crystal  functional  remark  n-type Schottky barrier [eV]
nickel ditelluride (0001) [P-3m1] on top of CuPN₂(100) [I-42d], fit 2  ML-r2SCAN+rVV10 with HSE06 band edges  this method failed a lab check  2.1
yttrium disilicide (10-10) [P6/mmm] on top of HgCdTe₂(001) [P-4m2] [zincblende (100)]  ML-r2SCAN+rVV10 with HSE06 band edges  this method failed a lab check  -0.1
tantalum dioxide (100) [P4₂/mnm] on top of calcium sulfide (100) [Fm-3m]  ML-r2SCAN+rVV10 with HSE06 band edges  this method failed a lab check  1.1
P63/mcm Nb5N6(0001) on P21/c Ba2Bi2O5(100)  ML-r2SCAN+rVV10 with HSE06 band edges  this method failed a lab check  0.3
nickel disilicide (111) [Fm-3m] on top of potassium cuprate(III) (110) [Cmcm]  ML-r2SCAN+rVV10 with HSE06 band edges  this method failed a lab check  0.4
yttrium disilicide (10-10) [P6/mmm] on top of indium monoselenide (0001) [R3m]  ML-r2SCAN+rVV10 with HSE06 band edges  this method failed a lab check  -0.1
Pd₂B(010) [Pnnm] on top of barium titanate (010) [Amm2]  ML-r2SCAN+rVV10 with HSE06 band edges  this method failed a lab check  0.3
Pm-3m Cu3Au(100) on P63mc GaN(10-10)  ML-r2SCAN+rVV10 with HSE06 band edges  this method failed a lab check  1.4
I4/mmm In(001) on I-42d ZnSnAs2(101)  ML-r2SCAN+rVV10 with HSE06 band edges  this method failed a lab check  0.3
P6/mmm LaCu2(10-11) on C2/m Lu2Si2O7(010)  ML-r2SCAN+rVV10 with HSE06 band edges  this method failed a lab check  1.9
NbIr₃(100) [Pm-3m] on top of GST124(0001) [R-3m]  ML-r2SCAN+rVV10 with HSE06 band edges  this method failed a lab check  0.0
Zr₅Te₄(110) [I4/m] on top of magnesium indium sulfide (100) [Fd-3m]  ML-r2SCAN+rVV10 with HSE06 band edges  this method failed a lab check  0.2
hafnium nitride (100) [Fm-3m] on top of RbErO₂(0001) [R-3m]  ML-r2SCAN+rVV10 with HSE06 band edges  this method failed a lab check; 4f levels left out  4.4
bismuth(01-12) [R-3m] on top of disilicon dinitride oxide (100) [Cmc2₁]  ML-r2SCAN+rVV10 with HSE06 band edges  this method failed a lab check  3.7
scandium monosulfide (100) [Fm-3m] on top of lithium bromide (100) [Fm-3m]  ML-r2SCAN+rVV10 with HSE06 band edges  this method failed a lab check  1.7
Hf₃Si₂(100) [P4/mbm] on top of 4H silicon carbide (11-20)  ML-r2SCAN+rVV10 with HSE06 band edges  this method failed a lab check  1.5
CoSn(10-10) [P6/mmm] on top of germanium telluride (11-20) [R3m]  ML-r2SCAN+rVV10 with HSE06 band edges  this method failed a lab check  0.6
vanadium aluminum carbide (0001) [P6₃/mmc] on top of zinc chromite (110) [Fd-3m]  ML-r2SCAN+rVV10 with HSE06 band edges  this method failed a lab check  1.9
gold(111) [Fm-3m] on top of tantalum pentoxide (100) [C2/c]  ML-r2SCAN+rVV10 with HSE06 band edges  this method failed a lab check  0.7
Pm-3m ZrRu(100) on Pnma TlF3(010)  ML-r2SCAN+rVV10 with HSE06 band edges  this method failed a lab check  -0.8
chromium(100) [Im-3m] on top of magnesium fluoride (100) [P4₂/mnm]  ML-r2SCAN+rVV10 with HSE06 band edges  this method failed a lab check  2.3
dicobalt silicide (001) [Pnma] on top of lithium niobate (11-20) [R3c]  ML-r2SCAN+rVV10 with HSE06 band edges  this method failed a lab check  0.9
niobium triselenide (001) [P2₁/m] on top of AlInP₂(100) [P-4m2] [zincblende (110)]  ML-r2SCAN+rVV10 with HSE06 band edges  this method failed a lab check  1.2
discandium carbide (0001) [P-3m1] on top of zinc orthostannate (001) [Imma] [spinel (100)]  ML-r2SCAN+rVV10 with HSE06 band edges  this method failed a lab check  -0.2
I4/mcm Zr2Ni(110) on P63/mmc MnTe(10-12)  ML-r2SCAN+rVV10 with HSE06 band edges  this method failed a lab check  0.6
CoGa₃(001) [P4₂/mnm] on top of CaZnF₄(112) [I4₁/a]  ML-r2SCAN+rVV10 with HSE06 band edges  this method failed a lab check  2.0
YCu₅(0001) [P6/mmm] on top of iron diphosphide (010) [Pnnm]  ML-r2SCAN+rVV10 with HSE06 band edges  this method failed a lab check  0.4
P42/mnm TaO2(100) on Fm-3m RbI(100)  ML-r2SCAN+rVV10 with HSE06 band edges  this method failed a lab check  1.5
Fm-3m Pb(110) on Fdd2 Ag2O3(010)  ML-r2SCAN+rVV10 with HSE06 band edges  this method failed a lab check  0.1
tantalum carbide (100) [Fm-3m] on top of Sb₂Te₂Se(0001) [R-3m]  ML-r2SCAN+rVV10 with HSE06 band edges  this method failed a lab check  -0.5
copper dialuminide (101) [I4/mcm] on top of zirconia(110) [P2₁/c]  ML-r2SCAN+rVV10 with HSE06 band edges  this method failed a lab check  0.9
Pm-3m FeCo(110) on P4/nmm LaSF(101), fit 3  ML-r2SCAN+rVV10 with HSE06 band edges  this method failed a lab check  0.1